{"compound": "glassy titanium-zirconium-hafnium-nitrogen (56 at.% Ti, 14 at.% Zr, 14 at.% Hf and 16 at.% N)", "method": "ML-DFT (r2SCAN)", "remark": "a learned potential made the glass; the modulus is about 15% above a fully relaxed glass's", "modulus of elasticity [GPa]": 116}
{"compound": "glassy germanium-tellurium-sulfur (59 at.% Ge, 14 at.% Te and 27 at.% S)", "method": "ML-r2SCAN+rVV10", "remark": "a learned potential made the glass", "modulus of elasticity [GPa]": 42.6}
{"compound": "amorphous Mo31B31Zr25Co13 oxide", "method": "ML-r2SCAN+rVV10", "remark": "a learned potential made the glass", "modulus of elasticity [GPa]": 61}
{"compound": "glassy W13.3Nb10.4Ta2.9O73.3", "method": "ML-r2SCAN+rVV10", "remark": "a learned potential made the glass", "modulus of elasticity [GPa]": 44.7}
{"compound": "amorphous Ag70Si30 oxide", "method": "ML-r2SCAN+rVV10", "remark": "a learned potential made the glass", "modulus of elasticity [GPa]": 62}
{"compound": "amorphous Hf86Cu8Ta6 oxide", "method": "ML-r2SCAN+rVV10", "remark": "a learned potential made the glass", "modulus of elasticity [GPa]": 144}
{"compound": "a-Hf-Al-O-N (cation ratio Hf:Al = 64:36, N/(N+O) = 0.05)", "method": "ML-r2SCAN+rVV10", "remark": "a learned potential made the glass", "modulus of elasticity [GPa]": 157}
{"compound": "glassy hafnium-tin-selenium (24 at.% Hf, 2 at.% Sn and 74 at.% Se)", "method": "ML-r2SCAN+rVV10", "remark": "a learned potential made the glass", "modulus of elasticity [GPa]": 32.0}
{"compound": "amorphous Pt67Ta27Ti6 oxide", "method": "ML-r2SCAN+rVV10", "remark": "a learned potential made the glass", "modulus of elasticity [GPa]": 80}
{"compound": "amorphous Ta47Zr42Hf11 oxide", "method": "ML-r2SCAN+rVV10", "remark": "a learned potential made the glass", "modulus of elasticity [GPa]": 116}
{"compound": "glassy calcium-silicon-oxygen (45 at.% Ca, 46 at.% Si and 9 at.% O, ρ = 2.589 g/cm³)", "method": "ML-r2SCAN+rVV10", "remark": "a learned potential made the glass", "modulus of elasticity [GPa]": 70}
{"compound": "amorphous Mg73Si27 oxide", "method": "ML-r2SCAN+rVV10", "remark": "a learned potential made the glass", "modulus of elasticity [GPa]": 114}